Approximate values from a learned model for possibly hypothetical materials (not first-principles results)

With ML-optB86b-vdW, we obtain for ZrWO4F2 (space group #123) a volume of 16 Å³/atom.
Calculations on Sr2MgN4Sn3 (space group #115) with ML-r²SCAN yield a least unscreened plasma energy over polarisations of 0.8 eV.